Wherever a method is named below, the value is a machine-learned estimate of what it would give, not a calculation or measurement. Some random noise has been added.

Method: estimated r²SCAN; property: best-site segregation energy (interface minus semiconductor interior); structure: substitutional magnesium at the buried interface of Zr2Cu-covered Si(100) (remark: an idealized interface); value: -3.5 eV.
Evaluating the impurity-modified work of separation for Ag(111)/Ni2Si(210) with an amount of nitrogen equivalent to 0.25 ML between film and substrate (remark: not checked against measurements) with estimated r²SCAN gives about 1.6 J/m2.
Property: Eb (neutral defects, energy released on pairing); system: the Li_i-Br_O associate in ZnGaInO4 (No. 10, an ordered alloy); estimated HSE06 value: -0.5 eV.
For a system consisting of indium on the Si sublattice in the interfacial region of Hf2La2O7/Si(100) (remark: an idealized interface; a learned potential made the glass), the estimated r²SCAN dopant segregation energy (best interface site relative to the semiconductor interior, negative if the interface is preferred) is -0.2 eV.
Method: estimated HSE06; property: binding energy (positive if they attract) (between neutral defects); structure: the Ga_Si–Na_Si complex in zinc-blende Si0.5Ge0.5 (long-range-ordered alloy); value: 0.5 eV.
Based on estimated HSE06, the binding energy of the added interstitial for α-germanium containing an interstitial zinc atom attached to a monovacancy with two Si substituted in its first shell (remark: all defects neutral) is estimated at 5.2 eV.
Question: For the interface between Pd(111) and TiN(001) containing 4.5 atoms of sulfur per square nanometre (remark: not checked against measurements), what is the work of separation after relaxation in estimated r²SCAN? Answer: 0.79 J/m2.
